The following values are all machine-learning estimates of the named functional's results, rather than calculations or measurements. Some random noise has been added.

The estimated r2SCAN result for the segregation energy (minimum dopant energy over interface sites minus its energy within the semiconductor) of the Cr interstitial at the Ge(001) face beneath a layer of amorphous Lu2O3 (remark: an idealized interface; a learned potential made the glass) is -0.9 eV.
For the interfacial dopant segregation energy for interstitial vanadium at the plane of contact between ScGe and Si(001) (remark: an idealized interface), the estimated r2SCAN value is -2.15 eV.
The table lists the estimated r2SCAN segregation energy (best interface site versus semiconductor bulk, negative values favour pile-up) for a single Mn interstitial at the buried interface of Mg-covered Si(111) (remark: an idealized interface) as -1.2 eV.
Property: minimum segregation energy (interface minus semiconductor interior, at the most favourable site); system: an interstitial W atom at the boundary between Si(001) and a film of CoAl (remark: an idealized interface); estimated r2SCAN value: -2.9 eV.
The estimated r2SCAN value of the segregation energy (energy change on moving the dopant from inside the semiconductor to its most stable interface site) for interstitial vanadium placed at the K-on-Si(001) interface (remark: an idealized interface) is about -1.0 eV.
Estimated r2SCAN | substitutional N at the Si(111) face beneath a layer of LaB6 (remark: an idealized interface) | dopant segregation energy (positive if the dopant prefers the semiconductor interior to every interface site) | -2.6 eV
The segregation energy per dopant atom obtained with estimated r2SCAN for the Ti3Pd5/Si(110) heterointerface hosting Sn on a host lattice site (remark: an idealized interface) is -0.42 eV.
The segregation energy (negative when the best interface site is more stable than a site inside the semiconductor) that estimated r2SCAN assigns to substitutional S at the Si(111) face beneath a layer of Sc2Pt (remark: an idealized interface) is about -2.3 eV.
For a system consisting of the Mo_i defect placed at the amorphous Sn0.6Zn0.4O1.6-on-Si(001) interface (remark: an idealized interface; a learned potential made the glass), the estimated r2SCAN interfacial segregation energy (energy at the preferred interface site, taking the semiconductor interior as zero) is about 0.1 eV.
For Ni2Ge on Si(110) with an interstitial Au atom at the interface (remark: an idealized interface), the estimated r2SCAN interface segregation energy (referenced to the dopant inside the semiconductor, negative if the best interface site attracts it) is about -2.2 eV.
Our estimated r2SCAN estimate of the segregation energy (energy change on moving the dopant from inside the semiconductor to its most stable interface site) for S on a host lattice site located at the Ge(110)/Ni2Si (Co2Si type) boundary (remark: an idealized interface) is -2.0 eV.
Estimated r2SCAN puts the bulk-to-interface segregation energy for the amorphous Hf0.9Si0.1O1.45N0.36/SiGe(001) interface with substitutional Sn on the Si site (remark: an idealized interface; a learned potential made the glass) at 0.06 eV.
Result for an interstitial Cl atom at the interface of Si(001) with an overlayer of amorphous Al2O3 (remark: an idealized interface; a learned potential made the glass), estimated r2SCAN level, best-site segregation energy (interface minus semiconductor interior): -4.7 eV.
Based on estimated r2SCAN, the segregation energy (minimum dopant energy over interface sites minus its energy within the semiconductor) for a substitutional Se atom in the interfacial region of YH2/Si(001) (remark: an idealized interface) is estimated at about -3.0 eV.
The estimated r2SCAN value of the interface segregation energy (referenced to the dopant inside the semiconductor, negative if the best interface site attracts it) for C on the Si sublattice at the interface of SiGe(001) with an overlayer of VP4 (relaxed from COD 1536132) (remark: an idealized interface) is -0.8 eV.
For the ScNi5/SiGe(110) heterointerface hosting one Cl atom in an interstitial position (remark: an idealized interface), the interfacial segregation energy at the estimated r2SCAN level of theory is -2.7 eV.
According to estimated r2SCAN, the dopant segregation energy for an extra Mo atom between lattice sites at the interface of PtGe2 on Si(001) (remark: an idealized interface) equals -1.4 eV.
